However they are worded, all statements below give machine-learned estimates of the named method's results, not calculations or measurements. Some random noise has been added.

Our ML-predicted r²SCAN estimate of the dopant segregation energy (positive if the dopant prefers the semiconductor interior to every interface site) for one Co atom in an interstitial position placed at the a-Al₂Hf₂O₇-on-Si(100) interface (remark: an idealized interface; a learned potential made the glass) is -0.14 eV.
The ML-predicted r²SCAN prediction for the segregation energy of a substitutional Sb atom placed at the CrGe (FeSi type)-on-Si(111) interface (remark: an idealized interface) is -0.74 eV.
Within the ML-predicted r²SCAN approximation, the bulk-to-interface transfer energy (dopant energy at the best interface site minus that in the semiconductor) for interstitial C at the Si(100) face beneath a layer of a-Sc₀.₉Al₀.₁O₁.₅ (remark: an idealized interface; a learned potential made the glass) takes the value -1.5 eV.
ML-predicted r²SCAN puts the interface segregation energy for interstitial Pd at the Si(110) face beneath a layer of In (body-centred tetragonal) (remark: an idealized interface) at about -1.9 eV.
ML-predicted r²SCAN predicts the segregation energy per atom (most stable interface position minus a position inside the semiconductor) for a substitutional S atom at the junction of Pt₂Sn₃ and Si(111) (remark: an idealized interface) to be about -1.5 eV.
For the Cl interstitial at the plane of contact between a-Ti₀.₆Zn₀.₄O₁.₆ and SiGe(100) (remark: an idealized interface; a learned potential made the glass), we find the ML-predicted r²SCAN dopant segregation energy to be about -4.0 eV.
Density functional theory with ML-predicted r²SCAN puts the segregation energy (negative when the best interface site is more stable than a site inside the semiconductor) for the C_i defect where Zr₃In meets Si(100) (remark: an idealized interface) at -3.4 eV.
Density functional theory with ML-predicted r²SCAN puts the segregation energy per dopant atom for the ZrNi₂Ga/Ge(110) interface with the B interstitial (remark: an idealized interface) at -3.85 eV.
We report the ML-predicted r²SCAN interface segregation energy (lowest-energy interface site minus semiconductor bulk site) for the Sr/Si(100) heterointerface hosting the Be-on-Si substitution (remark: an idealized interface) as -1.7 eV.
